Compound & Space group & Functional & Remark & Predicted band-gap energy [eV] \\
\hline
Ag3 Cs10 P6 Rb5 & Immm & ML-G0W0 with spin-orbit coupling & - & 1.46 \\
TlSr2O2(BO3) & Pbam & ML-DD-r2SCANH with spin-orbit coupling & - & 3.60 \\
As2 S4 Sr1 & P1 & ML-DFT-HSE06 & - & 2.04 \\
Bi1 Br6 Ca1 Rb1 & P312 & ML-DFT-HSE06 & - & 4.46 \\
Cl3 O12 Rb1 Tl2 & P$\bar{3}$1m & ML-DFT-HSE06 & - & 6.24 \\
SrCu4F12 & Immm & ML-DFT-HSE06 & - & 0.00 \\
Mg1 O3 Si1 & Pnma & ML-HSE06 with spin-orbit coupling & - & 7.62 \\
RbCeZnTe3 & Cmcm & ML-DFT-HSE06 & - & 2.52 \\
Bi2 O5 Zn1 & P4/mbm & ML-DFT-HSE06 & - & 0.05 \\
Al1 As1 Be2 Se2 & P6$_3$mc & ML-DFT-HSE06 & - & 2.91 \\
Al3 F17 Ge1 Sr6 & P2/m & ML-DFT-HSE06 & - & 3.14 \\
Ag3In2O4 & P-3m1 & ML-DFT-HSE06 & - & 0.00 \\
AuSiAs & C2 & ML-GW (G0W0 from HSE06) & - & 0.81 \\
Ge1 Se1 Te1 & Pbcn & ML-G0W0 with spin-orbit coupling & - & 1.19 \\
C8F6Te2 & P21/c & ML-DFT-HSE06 & - & 2.62 \\
Al2HfSnSe4 & P-3m1 & ML-DFT-HSE06 & - & 0.00 \\
Ba7 O15 Ta3 & P1 & ML-DFT-HSE06 & - & 2.20 \\
Ca1 Ga1 N3 Sn1 & Cc & ML-DFT-HSE06 & - & 2.54 \\
As3 Ni1 S1 Se3 Y8 & R$\bar{3}$ & ML-DFT-HSE06 & - & 0.00 \\
Ru1 Se1 Te1 & Fdd2 & ML-DFT-HSE06 & - & 1.08 \\
As1 Fe2 O8 P1 & P3$_2$21 & ML-DD-r2SCANH with spin-orbit coupling & - & 6.17 \\
ScNbO4 & Pnc2 & ML-DFT-HSE06 & - & 4.94 \\
Ga1 In1 O6 Pr2 & C2/c & ML-DFT-HSE06 & 4f levels left out & 4.48 \\
Cl8 H2 Li1 V1 & P$\bar{1}$ & ML-DFT-HSE06 & - & 1.89 \\
Ba1 Cu1 O7 P1 V1 & Pnma & ML-DFT-HSE06 & - & 3.88 \\
I1 Rh1 Ta3 Te7 & I$\bar{4}$m2 & ML-DFT-HSE06 & - & 0.00 \\
Pb2IrO5 & P212121 & ML-DFT-HSE06 & - & 0.53 \\
La2 Li1 N8 Na1 Si4 & Pca2$_1$ & ML-DFT-HSE06 & - & 3.86 \\
Cu1 H1 Hf1 K1 O4 & P6$_3$/m & ML-DFT-HSE06 & - & 3.74 \\
Ga1 In2 O6 Sc1 & R$\bar{3}$ & ML-DFT-HSE06 & - & 4.05 \\
Cl5 La2 & P2$_1$/m & an ML model of an optimally tuned hybrid with spin-orbit coupling & - & 2.04 \\
MgGe2O5 & Pbam & ML-DFT-HSE06 & - & 4.80 \\